orthorhombic Cs$_{2}$CrF$_{5}$ (space group Pnma, #62) (at 300 K) was studied in ML-r2SCAN+U, where its isotopically pure lattice thermal conductivity equals 0.91 W/(m K).

Within ML-r2SCAN+rVV10, a-As$_{0.36}$Te$_{0.34}$Se$_{0.3}$ (remark: a learned potential made the glass) is found to have a density of 4.98 g/cm³.

Within ML-r²SCAN, monoclinic Na$_{6}$SeF$_{4}$ (space group Cc, #9) is found to have an electron effective mass of 0.42 m_e.

Within ML-r2SCAN with HSE06 band edges, the F self-interstitial in cubic SrF$_{2}$ (space group Fm$\bar{3}$m, #225) (remark: further charges may be stable) is found to have a transition level above valence band (+1/0) of 0.71 eV.

amorphous Si44Zr41B15 oxide was studied in ML-r2SCAN+rVV10 (remark: a learned potential made the glass), where its Young's modulus equals 77 GPa.

Within ML-HSE, a substitutional Ga impurity at the Mg site in orthorhombic LaMg$_{2}$NbN$_{4}$ (space group Pmn2$_{1}$, #31) (remark: further charges may be stable) is found to have a transition level above valence band (+1/0) of 3.22 eV.

tetragonal TaH$_{4}$IrN$_{7}$ (space group I4, #79) was studied in ML-r²SCAN, where its resistivity at 300 K equals 84 μΩ cm.

A substitutional Sb impurity at the Ge site in monoclinic Ge$_{7}$Si$_{9}$ (space group Pm, #6) was studied in ML-HSE (remark: further charges may be stable), where its transition level above valence band (+1/0) equals 0.96 eV.

Within ML-r2SCAN+rVV10 with HSE06 band edges, Fm-3m CsF(100) on R-3m RbNdS2(0001) (remark: 4f levels left out) is found to have a valence offset (film less substrate) of -3.22 eV.

A F-site vacancy (V_F) in RbSO₃F (space group Pnma, no. 62) was studied in ML-HSE (remark: further charges may be stable), where its transition level above valence band (+1/0) equals 3.00 eV.

Within ML-r²SCAN, Ir$_{3}$V in contact with amorphous Al$_{2}$O$_{3}$ (remark: a learned potential made the glass; this method failed a lab check) is found to have an effective work function of 4.76 eV.

a-Hf$_{0.48}$Al$_{0.36}$Si$_{0.16}$O$_{x}$ was studied in ML-r²SCAN (remark: a learned potential made the glass), where its static dielectric constant equals 12.4.

a-S$_{0.69}$Ge$_{0.26}$Se$_{0.05}$ was studied in ML-r2SCAN with HSE06's shift (remark: a learned potential made the glass; this method failed a lab check), where its predicted Tauc gap equals 2.36 eV.

Within ML-r²SCAN, the Ag_Cd + Cd_Ag antisite pair in monoclinic Ag$_{2}$CdSiSeTe$_{3}$ (space group Cm, #8) (charge: 0) is found to have an energy to exchange two nearby atoms of 0.07 eV.

Within ML-r2SCAN+U, orthorhombic BaCuTi$_{4}$O$_{10}$ (001) (space group P2$_{1}$2$_{1}$2, #18) (from the bulk band edges) is found to have an ionization potential of 5.61 eV.

Sb on Sn's site in AgCuZnSnSe4 (space group I-4) was studied in ML-r2SCAN+rVV10 with HSE06 band edges (remark: further charges may be stable), where its transition level above valence band (+1/0) equals 0.46 eV.